Surrogate-model predictions

ML-predicted DFT-HSE06 run on ordered Hf₀.₅Zr₀.₅O₂ [Pc], In_Zr-Oᵢ pair, ordered alloy (remark: shallow levels aren't counted) finished: transition level (-1/-3) below Ec = 3.17 eV
estimated DFT-HSE06 run on wurtzite GaN [P63mc], F on N's site next to Ti on Ga's site (remark: shallow levels aren't counted) finished: double donor level (+2/+1) below Ec = 0.93 eV
ML-estimated DFT-HSE06 run on cubic Y₂O₃, Be_Y-Mg_Y pair (remark: shallow levels aren't counted) finished: double acceptor level (-1/-2) below Ec = 4.04 eV
ML-estimated DFT-HSE06 run on cubic Sc₂O₃ [Ia3̄], Mg_Sc-Beᵢ pair (remark: shallow levels aren't counted) finished: transition level (+1/-1) below Ec = 0.64 eV
ML-estimated DFT-HSE06 run on rutile TiO₂ [P4₂/mnm], B_Ti-Oᵢ pair (remark: shallow levels aren't counted) finished: double donor level (+2/+1) below Ec = 2.88 eV
ML-estimated DFT-HSE06 run on zinc blende GaAs, v_Ga-Asᵢ pair (remark: shallow levels aren't counted) finished: acceptor level (0/-1) below Ec = 0.75 eV
ML-predicted DFT-HSE06 run on HfSiO₄ [I4₁/amd], Re_Si-Zr_Si pair (remark: shallow levels aren't counted) finished: acceptor level (0/-1) below Ec = 1.81 eV
ML-DFT-HSE06 run on sinoite (Si₂N₂O), B_Si-Cd_Si pair (remark: shallow levels aren't counted) finished: double acceptor level (-1/-2) below Ec = 4.52 eV
ML-DFT-HSE06 run on monoclinic Ga₂O₃, Zn_Ga-Clᵢ pair (remark: shallow levels aren't counted) finished: double acceptor level (-1/-2) below Ec = 0.15 eV
surrogate DFT-HSE06 run on C [Fd-3m], F on C's site next to P on C's site (remark: shallow levels aren't counted) finished: double acceptor level (-1/-2) below Ec = 0.5 eV
estimated DFT-HSE06 run on monoclinic HfO2 [P21/c], Lu on Hf's site next to Mg on Hf's site (remark: shallow levels aren't counted) finished: donor level (+1/0) below Ec = 5.18 eV
ML-estimated DFT-HSE06 run on 3C-SiC [F-43m], N on C's site next to interstitial Na (remark: shallow levels aren't counted) finished: transition level (+2/0) below Ec = 0.18 eV